Output of a DFT surrogate for materials that may not exist:

melt-quenched amorphous 37Al2O3–37WO3–26ZnO (mol%) by ML-r2SCAN (remark: a learned potential made the glass) -> static dielectric constant 9.5
Hf3O4 (P21/m), (100) surface by ML-r2SCAN -> surface energy 1.43 J/m²
I4/mmm In(110) on Fm-3m Cu(111), fit 4 by ML-r²SCAN+rVV10 (remark: this method failed a lab check) -> work of separation 2.08 J/m²
Fe3Os/a-SiO2 interface by ML-r2SCAN (remark: a learned potential made the glass; this method failed a lab check) -> effective work function 4.32 eV
La3Ho3Ga6S16 (Fmmm) by ML-r2SCAN (remark: without LO-TO splitting) -> highest zone-center phonon frequency 397 cm⁻¹
NpO4U (R-3m) by ML-r²SCAN+U -> shear modulus 78 GPa
C10H11FO2 (P21) by ML-HSE06 -> estimated band gap 4.87 eV
ordered Ba0.5Ca0.5MgCu9Au (P63/mmc), (10-11) surface by ML-r2SCAN -> surface energy 1.21 J/m²
GaAsP (P content 12.5%)/Al0.4375Ga0.5625As0.0625Sb0.9375 heterojunction, coherently strained to (001)-oriented GaAs by ML-HSE06+SOC (remark: this method failed a lab check) -> hole barrier from the first layer into the second -0.94 eV
HfRh3 (P63/mmc), (0001) surface by ML-RPBE -> adsorption energy of H by RPBE -0.72 eV
Ni6PdV2 (P6/mmm) by ML-r2SCAN -> plasma frequency 2.93 eV
ML GaS/Ti(11-20) interface by ML-r²SCAN+rVV10 with HSE06 band edges (remark: this method failed a lab check) -> electron barrier 1.74 eV
Ba3O7V2 (I4/mmm) by ML-r²SCAN+U -> mean electron effective mass 2.19 electron masses
VP(10-10) (P63/mmc)/HfZrO4(001) (P-1) [baddeleyite (001)] Schottky contact by ML-r²SCAN+rVV10 with HSE06 band edges (remark: this method failed a lab check) -> electron barrier 1.40 eV
Bi7O28Si8Ti (P1) by ML-r2SCAN -> estimated band gap 0.96 eV
melt-quenched amorphous 38.9In2O3–61.1CaO (mol%) by ML-r²SCAN with HSE06's shift (remark: a learned potential made the glass; this method failed a lab check) -> estimated Tauc gap 2.70 eV